| formula | space group | system | functional | remark | result |
|---|---|---|---|---|---|
| amorphous Se0.52Ge0.32Sn0.16 | - | - | ML-r²SCAN | a learned potential made the glass | static dielectric constant 26.1 |
| GaRb3S3 | P21/c, #14 | - | ML-HSE | - | predicted band gap 3.77 eV |
| ordered Ga0.5Al0.5N | Pna21, #33 | Al diffusion via vacancies, ion charge: 3, path: the easiest | ML-r2SCAN on a learned potential's paths | - | migration barrier 2.35 eV |
| amorphous S0.6Ge0.32Si0.08 | - | - | ML-r2SCAN+D3 | a learned potential made the glass | formation energy -0.34 eV/atom |
| CdCu2O4 | Fddd, #70 | - | ML-HSE | - | electronic permittivity 6.19 |
| GaAs0.25Sb0.75/ZnSe0.1875Te0.8125 on Zn0.125Cd0.875Se(001) | - | - | ML-HSE06 + spin-orbit coupling | this method failed a lab check | electron barrier from the first layer into the second 0.59 eV |
| SnNa8O6 | R-3, #148 | - | ML-r²SCAN | without LO-TO splitting | top optical phonon 518 cm-1 |
| fcc Au(100)/trigonal MgAl2C2(0001) interface | - | - | ML-r2SCAN+rVV10 with HSE06 band edges | this method failed a lab check | electron barrier 1.94 eV |
| AlAu2N3 | I-4m2, #119 | neutral N vacancy (V_{N}), N-rich limit | ML-r2SCAN+rVV10 | - | defect formation energy 0.65 eV |
| AlMgLiSe3 | P21, #4 | - | ML-r2SCAN+rVV10 | - | mean electron mass 0.29 m_e |
| orthorhombic BaPdS2(010)/SnSe(010) (Cmcm) junction, fit 2 | - | - | ML-r2SCAN+rVV10 with HSE06 band edges | - | valence offset (film less substrate) -0.72 eV |
| amorphous Te0.78Ge0.14Sb0.08 | - | - | an ML model of a learned potential | - | density 5.62 g/cm³ |
| ordered Sr3Sb1.5As0.5 | P21/c, #14 | - | ML-HSE | - | predicted band gap 1.34 eV |
| amorphous aluminum zinc oxynitride (Zn/(Al+Zn) = 0.24, N/(N+O) = 0.43) | - | - | ML-r2SCAN+rVV10 | a learned potential made the glass | formation energy -2.07 eV/atom |
| TiZnSrO4 | I4mm, #107 | - | ML-r²SCAN | - | hole mass 1.61 m_e |
| amorphous Si0.43Zr0.34H0.23 (2.037 g/cc) | - | - | ML-r2SCAN+rVV10 | a learned potential made the glass | Young's modulus 109 GPa |